crystal, symmetry, case, method, remark, result
"TiO2(101) (I41/amd) deposited on BaO(100), coincidence cell 2", -, -, ML-r2SCAN+rVV10, this method failed a lab check, work per unit area to separate the interface into two free surfaces 0.63 J m⁻²
MgV on amorphous Al2O3, -, -, ML-r2SCAN meta-GGA, a learned potential made the glass; this method failed a lab check, metal gate effective work function 3.41 eV
interface between NiGa and AlGaSb2(001), -, -, ML-r2SCAN with HSE06 band edges, this method failed a lab check, Schottky barrier height for electrons 0.50 eV
MnZr6P2, P-62m, "point defect V_Mn^{0}, manganese-rich environment", ML-r2SCAN meta-GGA, -, energy of formation 1.50 eV
InBiBa2Te5(010) surface, Cmc21, from the bulk band edges, ML-r2SCAN+rVV10, -, IP 5.55 eV
amorphous Al52Si24Mg24 oxide, -, -, ML-HSE06 hybrid DFT, a learned potential made the glass, predicted band gap (tail states included) 5.22 eV
Ge0.6Sb0.04Te0.36 glass, -, -, ML-r2SCAN+D3, a learned potential made the glass, energy of formation per atom 0.06 eV atom⁻¹
Nb2Ti2SrO6(001) surface, P4/mmm, -, ML-r2SCAN meta-GGA, -, E_surf 1.20 J m⁻²